These calculated values have been blurred a little, so none is exact

crystal & space group & case & theory & migration barrier (along [1 0 1]) [eV] \\
\hline
HfO2 & P21/c & Ti atom at an interstitial site carrying total charge +4, monoclinic & approximate HSE06 & 2.12 \\